Machine-learning estimates, not calculations

film of Be(0001) [P63/mmc] on BeS(111)B [F-43m]
functional: surrogate r²SCAN+rVV10
remark: this method failed a lab check: work of separation
work of separation: 0.68 J/m^2

film of CoSi(100) [P213] on Mo(100) [Im-3m]
functional: surrogate r²SCAN+rVV10
work of separation: 4.86 J/m^2